Q: What does ML-DFT-r2SCAN give for AlAg2SbSe4 (space group Cmme, #67)?
A: The high-frequency dielectric constant ε∞ is 11.0.

Task: estimate the ML-r2SCAN+rVV10 with HSE06 band edges result for Fe(110) on CaWO4(112) (scheelite structure).
Answer: Ec − EF at the interface 1.21 eV

Task: estimate the ML-DFT-r2SCAN result for ZnPd5CoS2 (space group I-4m2, #119).
Answer: incompressibility 137 GPa

Q: What does ML-r2SCAN+rVV10 with HSE06 band edges give for Fm-3m Li2Se(110) on Fm-3m MgS(100)?
A: The band offset VBM(film) − VBM(substrate) is 0.45 eV.

Task: estimate the ML-DFT-r2SCAN result for the (20-25) facet of Ge2PtAl3 (space group R-3m, #166).
Answer: workfunction 4.51 eV

Q: What does ML-DFT-r2SCAN give for Al3Ir2NiY3 (space group P-62m, #189)?
A: The shear modulus is 40.0 GPa.

Task: estimate the ML-r2SCAN+rVV10 result for amorphous C0.38H0.37Si0.25 (density 2.417 g/cm³) (remark: a learned potential made the glass).
Answer: E_form 0.03 eV/atom

Task: estimate the ML-DFT-r2SCAN result for SrSbO2I (space group Cmcm).
Answer: static dielectric constant ε0 11.5